## MnAlON (space group Pca2₁, orthorhombic), neutral V_N defect, N-rich
ML-DFT-r2SCAN results
formation energy: 4.2 eV